Estimated by a model fitted to DFT

estimated r²SCAN+rVV10 run on Fm3̄m ZrN(100) grown on Fm3̄m SrO(100) (remark: this method failed a lab check: work of separation) finished: work of separation (WoS) = 0.93 J m⁻²
estimated r²SCAN+rVV10 run on I4/m Nb₅Te₄(110) grown on Pm3̄m PdCu₃(100) finished: work of separation (WoS) = 1.76 J m⁻²